Estimated by a model fitted to DFT

* zinc-blende GaAs, defect pair of a Si-for-Ga substitution and a P-for-Ga substitution (Si(Ga)–P(Ga)): surrogate HSE complex binding energy (EF at the VBM, positive = bound) -0.59 eV
* wurtzite AlN (P63mc), Ti on Al's site next to interstitial Co: ML-predicted HSE (remark: shallow levels aren't counted) (0/+) level relative to the valence band maximum 3.93 eV
* C (Fd-3m, cubic), defect pair of an interstitial F atom and substitutional Ru (F(i)–Ru(C)): surrogate HSE (remark: shallow levels aren't counted) (0/+) level's depth below the conduction band minimum 2.21 eV
* ordered Hf0.5Zr0.5O2 (Pc, monoclinic), defect pair of a Sr-for-Zr substitution and a La-for-Hf substitution (Sr(Zr)–La(Hf)), an ordered alloy: ML-HSE complex binding energy (La(Hf)′ + Sr(Zr)× → (La(Hf)-Sr(Zr))′, positive = bound) 0.25 eV
* rutile TiO2 (P4_2/mnm, tetragonal), defect pair of an interstitial Cl atom and an interstitial Cl atom (Cl(i)–Cl(i)): ML-estimated HSE (remark: shallow levels aren't counted) (2-/-) level relative to the valence band maximum 2.91 eV
* 2H-WS2, defect pair of a Ti-for-W substitution and a Be-for-W substitution (Ti(W)–Be(W)): surrogate HSE complex binding energy (EF at the CBM, positive = bound) -1.93 eV
* monoclinic HfO2 (P2_1/c, monoclinic), defect pair of an interstitial Cr atom and a Sc-for-Hf substitution (Cr(i)–Sc(Hf)): ML-estimated HSE complex binding energy (Sc(Hf)′ + Cr(i)′ → (Sc(Hf)-Cr(i))′′, positive = bound) -0.01 eV
* monoclinic ZrO2 (P21/c), Mo on Zr's site next to a vacancy of O: estimated HSE complex binding energy (Mo(Zr)× + Vac(O)•• → (Mo(Zr)-Vac(O))••, positive = bound) 0.35 eV
* InGaZnO4 (P2/m, monoclinic), defect pair of a Ca-for-Ga substitution and a Be-for-Zn substitution (Ca(Ga)–Be(Zn)), an ordered alloy: ML-HSE complex binding energy (Be(Zn)× + Ca(Ga)× → (Be(Zn)-Ca(Ga))×, positive = bound) 0.56 eV
* GeO2 (P4_2/mnm, tetragonal), migration of the C interstitial, rutile, charge state +4: ML-estimated HSE migration barrier 1.47 eV
* wurtzite GaN (P63mc), vacancy of N next to interstitial Cr: surrogate HSE complex binding energy (neutral pair from neutral constituents, positive = bound) 2.5 eV
* romarchite (SnO), defect pair of an O vacancy defect and a Si-for-O substitution (Vac(O)–Si(O)): ML-estimated HSE complex binding energy (Si(O)× + Vac(O)× → (Si(O)-Vac(O))×, positive = bound) 0.73 eV
* sinoite (Si2N2O), defect pair of a Te-for-O substitution and a F-for-O substitution (Te(O)–F(O)): ML-predicted HSE complex binding energy (F(O)′ + Te(O)′′ → (F(O)-Te(O))′′′, positive = bound) -0.11 eV
* zinc-blende AlAs, defect pair of a Na-for-Al substitution and an In-for-Al substitution (Na(Al)–In(Al)): ML-predicted HSE complex binding energy (EF at the VBM, positive = bound) 0.07 eV
* 4H-SiC, defect pair of a Ru-for-C substitution and a Ni-for-Si substitution (Ru(C)–Ni(Si)): ML-predicted HSE complex binding energy (Ni(Si)× + Ru(C)•• → (Ni(Si)-Ru(C))••, positive = bound) 2.75 eV
* cubic In2O3, defect pair of an interstitial H atom and a B-for-In substitution (H(i)–B(In)): surrogate HSE complex binding energy (EF at the CBM, positive = bound) 0.89 eV